Within ML-r²SCAN, tetragonal CaIn2Ga2 (space group I4/mmm, No. 139) is found to have a shear modulus μ of 16 GPa. Within ML-r²SCAN, Ti2TaCr2C5 (space group R-3m) is found to have a shear modulus μ of 195 GPa. Ni7Pd3Pt24 (space group P1) was studied in ML-GGA-PBEsol, where its shear modulus μ equals 79 GPa. tetragonal IrCo2Ni2 (space group I4/mmm, No. 139) was studied in ML-r²SCAN, where its shear modulus μ equals 113 GPa. Within ML-r²SCAN, monoclinic Pd4Fe2Si5 (space group P2/m, No. 10) is found to have a shear modulus μ of 70 GPa. Within ML-r²SCAN, tetragonal Ir6Fe5Zn2 (space group I-42d, No. 122) is found to have a shear modulus μ of 92 GPa. trigonal Cu21OTe16 (space group P-3m1, No. 164) was studied in ML-r²SCAN, where its shear modulus μ equals 17 GPa. monoclinic Ba3SrCa20As16 (space group C2/m, No. 12) was studied in ML-r2SCAN+rVV10, where its shear modulus μ equals 21 GPa. Within ML-r²SCAN, monoclinic GeSi2S6 (space group C2/c, No. 15) is found to have a shear modulus μ of 20 GPa. Ag2NiPO4 (space group Pmn21) was studied in ML-r2SCAN+U, where its shear modulus μ equals 24 GPa. orthorhombic Th3O4H4 (space group Pmmn, No. 59) was studied in ML-r²SCAN, where its shear modulus μ equals 67 GPa. cubic BaLa3 (space group Pm-3m, No. 221) was studied in ML-r²SCAN, where its shear modulus μ equals 11 GPa.